Surrogate-model predictions

## Ba (110) deposited on YB-terminated YB2 (11−21)
ML-estimated r2SCAN+rVV10 results
remark: this method has passed no lab check, and failed one on pairs that react
interface separation energy: 1.72 J m-2

## PrMg2 (110)/TmTl (110)
ML-estimated r2SCAN+rVV10 results
work of separation per unit area: 1.96 J m-2

## P63/mmc Ti(0001) on R-3m RbSmO2(10-14)
ML-estimated r2SCAN+rVV10 results
remark: this method failed a lab check: work of separation
work of separation per unit area: 1.7 J m-2

## ThGe (100)/YGe (111)
ML-estimated r2SCAN+rVV10 results
work of separation per unit area: 1.55 J m-2

## Cu2ZnGeS4 (001)/Si (110)
ML-estimated r2SCAN+rVV10 results
work of separation per unit area: 0.95 J m-2

## LaMg3 (100)/Si3Ge (112) [diamond structure (110)]
ML-estimated r2SCAN+rVV10 results
remark: this method failed a lab check: work of separation
work of separation per unit area: 2.55 J m-2

## FeP2 (001)/Nb2O5 (100)
ML-estimated r2SCAN+rVV10 results
work of separation per unit area: 1.74 J m-2

## Pm-3m TlCl(110) on F-43m AlP(110)
ML-estimated r2SCAN+rVV10 results
work of separation per unit area: 0.92 J m-2

## AgMg (110) deposited on MgCO3 (10−14)
ML-estimated r2SCAN+rVV10 results
remark: this method failed a lab check: a work of adhesion's change between two substrates
interface separation energy: 0.53 J m-2

## Pt2Si (100)/TaB2 (0001)
ML-estimated r2SCAN+rVV10 results
work of separation per unit area: 4.38 J m-2

## Bi4Se3 (0001)/Pt2Si (101)
ML-estimated r2SCAN+rVV10 results
work of separation per unit area: 1.12 J m-2

## monoclinic MoO2 (10-1)/GaPO4 (0001)
ML-estimated r2SCAN+rVV10 results
remark: this method failed a lab check: work of separation
work of separation per unit area: 1.51 J m-2

## LaRh (010)/TlBiS2 (0001)
ML-estimated r2SCAN+rVV10 results
remark: this method failed a lab check: work of separation
work of separation per unit area: 0.75 J m-2

## ZrC (100)/InGaO3 (0001)
ML-estimated r2SCAN+rVV10 results
remark: this method failed a lab check: work of separation
work of separation per unit area: 1.56 J m-2

## Ho (10-10)/MgBr2 (0001)
ML-estimated r2SCAN+rVV10 results
remark: this method failed a lab check: work of separation
work of separation per unit area: 0.39 J m-2

## TaN (10-11) (P-6m2)/TlCl (100)
ML-estimated r2SCAN+rVV10 results
remark: this method failed a lab check: work of separation
work of separation per unit area: 1.27 J m-2

## P63/m Nb3Se4(10-10) on P21/c SrBiO3(010)
ML-estimated r2SCAN+rVV10 results
remark: this method failed a lab check: work of separation
work of separation per unit area: 2.37 J m-2

## R-3m RbLuO2(10-14) on I-42d SiO2(100)
ML-estimated r2SCAN+rVV10 results
work of separation per unit area: 2.64 J m-2

## Im-3 IrAs3(100) on I4/mmm Ba2SnO4(001)
ML-estimated r2SCAN+rVV10 results
work of separation per unit area: 0.66 J m-2

## FePd (101)/Hf (10-10)
ML-estimated r2SCAN+rVV10 results
work of separation per unit area: 4.03 J m-2

## Ni3C (01-12)/ZnF2 (100)
ML-estimated r2SCAN+rVV10 results
remark: this method failed a lab check: work of separation
work of separation per unit area: 1.1 J m-2

## TaB2 (0001)/YbSi2 (11-20)
ML-estimated r2SCAN+rVV10 results
work of separation per unit area: 3.44 J m-2

## Li (110)/IrGe4 (10-10)
ML-estimated r2SCAN+rVV10 results
work of separation per unit area: 2.16 J m-2

## Ir (110)/ScGe2 (010)
ML-estimated r2SCAN+rVV10 results
work of separation per unit area: 5.12 J m-2

## Y5Ge3 (0001)/RbSmSe2 (0001)
ML-estimated r2SCAN+rVV10 results
remark: this method failed a lab check: work of separation
work of separation per unit area: 0.79 J m-2

## Pm-3m Ni3Ge(110) on P63/mmc Ti(10-10)
ML-estimated r2SCAN+rVV10 results
work of separation per unit area: 5.12 J m-2

## WC (11-20)/CdAs2O6 (10-12)
ML-estimated r2SCAN+rVV10 results
remark: this method failed a lab check: work of separation
work of separation per unit area: 2.27 J m-2

## Zr2Se (100)/Fe (111)
ML-estimated r2SCAN+rVV10 results
work of separation per unit area: 2.72 J m-2

## V2AlC (0001)/HfMo2 (111)
ML-estimated r2SCAN+rVV10 results
work of separation per unit area: 5.36 J m-2

## ZrMo2 (111)/CoPt (100)
ML-estimated r2SCAN+rVV10 results
work of separation per unit area: 5.06 J m-2

## Na (110)/InGaP2 (001) [zincblende (100)]
ML-estimated r2SCAN+rVV10 results
remark: this method failed a lab check: work of separation
work of separation per unit area: 1.06 J m-2

## NdPt2 (110)/Al (100)
ML-estimated r2SCAN+rVV10 results
work of separation per unit area: 3.37 J m-2